According to ML-r²SCAN+rVV10 with HSE06 band edges, ZnSiN₂ (010) on top of tetragonal BaTiO₃ (110) has a hole barrier from ZnSiN₂ into BaTiO₃ of 1.45 eV.